Values estimated by a neural network (not calculations):

formula & space group & case & functional & remark & result \\
\hline
La$_{2}$MgP$_{2}$ & P6$_{3}$/mmc & - & ML-GW (G₀W₀@HSE06) & - & predicted band-gap energy 0.31 eV \\
Si with an a-Ga$_{0.8}$Si$_{0.2}$O$_{1.6}$ overlayer & - & - & ML-r2SCAN with hybrid band edges & a learned potential made the glass; this method failed a lab check & ΔE$_{c}$ (barrier for electrons) -0.11 eV \\
amorphous P54Al46 oxide & - & - & ML-r2SCAN with HSE06's shift & a learned potential made the glass; this method failed a lab check & predicted Tauc band gap 7.16 eV \\
Ba2AlAg4Sn3Ge5 & P-4m2 & - & ML-PBEsol & - & room-temperature resistivity 30.0 uOhm cm \\
Hf2GeN & I41/amd & - & ML-r2SCAN & - & bulk modulus K 173 GPa \\
In$_{0.625}$Al$_{0.1875}$Ga$_{0.1875}$As/ZnSeTe (Te fraction 0.125) heterojunction, coherently strained to (001)-oriented InP & - & - & ML-HSE06+SOC & this method failed a lab check & CBM of ZnSe$_{0.875}$Te$_{0.125}$ relative to In$_{0.625}$Al$_{0.1875}$Ga$_{0.1875}$As 0.47 eV \\
amorphous Hf62Zr20Ta18 oxide & - & - & ML-r2SCAN with HSE06's shift & a learned potential made the glass; this method failed a lab check & predicted Tauc band gap 4.98 eV \\
CaTi2O5 & Pbam & Pt on Ti's site & ML-r2SCAN with HSE06 band edges & further charges may be stable & transition level ε(1-/0) measured from the VBM 3.29 eV \\
Nb3Hf on amorphous ZrO2 with 7 O/nm² between them & - & - & ML-r2SCAN & a learned potential made the glass; this method failed a lab check & Φ$_{m}$,eff 3.81 eV \\
O$_{10}$P$_{2}$Pb$_{2}$W & P$\bar{1}$ & - & ML-HSE06 & - & predicted band-gap energy 4.23 eV \\
(10$\bar{2}$) C$_{6}$H$_{5}$AlO$_{6}$P$_{2}$ surface & P2$_{1}$/c & - & ML-r2SCAN+rVV10 & - & ionization potential (IP) 6.60 eV \\
HfP$_{2}$Sc & P$\bar{6}$m2 & - & ML-r2SCAN+rVV10 & - & modulus of rigidity (G) 81 GPa \\
Lu2IrGe2 & C2/m & - & ML-r2SCAN & - & Drude plasma energy ħΩ_p 2.99 eV \\
(10$\bar{1}$) Ca$_{3}$Ce$_{2}$N$_{6}$Pu surface & C2/m & - & ML-r2SCAN & - & ionization potential (IP) 3.12 eV \\
amorphous Sb68Hg32 oxide & - & - & ML-HSE06 & a learned potential made the glass & predicted band gap including tail states 3.17 eV \\
Pt2Sc2O7 & Fd-3m & (311) surface, from the bulk band edges & ML-r2SCAN & - & ionization potential (IP) 6.19 eV \\
MgO$_{6}$Ta$_{2}$ & R3 & - & ML-r2SCAN+U & - & predicted band-gap energy 4.14 eV \\
Ca5Ge2P6 & Pbam & (041) surface, from the bulk band edges & ML-r2SCAN+rVV10 & - & ionization potential (IP) 3.39 eV \\
AtCaH & P4/nmm & Sr-for-At substitution & ML-r2SCAN with HSE06 band edges & further charges may be stable & transition level ε(1-/0) measured from the VBM 2.86 eV \\
Sc(0001)–TiO2-terminated BaTiO$_{3}$(001) interface & - & - & ML-r2SCAN+rVV10 with HSE06 band edges & - & Schottky barrier Φ$_{n}$ -0.14 eV \\
LaIr$_{5}$/InP(001) contact & - & - & ML-r2SCAN & - & energy per unit interface area -0.88 J/m2 \\
(101) C$_{2}$Mg surface & Immm & - & ML-r2SCAN+rVV10 & - & surface energy σ 0.58 J/m2 \\
GeTe2 & P3121 & As on Ge's site & ML-PBE0 & further charges may be stable & transition level ε(0/1+) measured from the VBM 0.51 eV \\
Ag$_{3}$AsO$_{18}$P$_{2}$Te$_{4}$ & Pna2$_{1}$ & temp. 300 K & ML-r2SCAN & - & isotopically pure κ$_{ph}$ 0.84 W/m-K \\